A fitted model's guesses (not first-principles results)

* CsCl-type barium monosulfide(111) surface, from the bulk band edges: ML-DFT-HSE06 ionization energy 4.3 eV
* Np3Zn14Se12S7 (Pm), (102) surface, from the bulk band edges: ML-r²SCAN+rVV10 ionization energy 5.3 eV